Surrogate-model predictions

According to ML-estimated r2SCAN+rVV10, a WSi2(110) [I4/mmm]/HoTl(100) [Pm-3m] junction has an interface separation energy of 3.24 J m-2. According to ML-estimated r2SCAN+rVV10, CoAl(110)/anti-anatase-structured Mo2N(100) (remark: this method has passed no lab check, and failed one on pairs that react) has a work of interfacial separation per unit area of 3.49 J m-2.